Approximate values from a learned model for possibly hypothetical materials (not simulated directly):

Ge3 Ho1 Ni5 in Pnma, orthorhombic by ML-DFT-r2SCAN -> Poisson's ratio (μ) 0.333
Li23La6 in Fm-3m by ML-DFT-r2SCAN -> Poisson's ratio (μ) 0.248
Ag1 Ti2 V1 in P4/mmm, tetragonal by ML-DFT-r2SCAN -> Poisson's ratio (μ) 0.347
PtTeS in P3m1 by ML-r2SCAN+rVV10 -> Poisson's ratio (μ) 0.232
K3Na9Mg4H20 in Cm by ML-DFT-r2SCAN -> Poisson's ratio (μ) 0.211
BaYMg6IrAu in P3m1 by ML-DFT-r2SCAN -> Poisson's ratio (μ) 0.309
Co1 Os1 Se4 Y2 in Amm2, orthorhombic by ML-DFT-r2SCAN -> Poisson's ratio (μ) 0.285
Mg2MnPt3Si4 in P-4m2 by ML-DFT-r2SCAN -> Poisson's ratio (μ) 0.369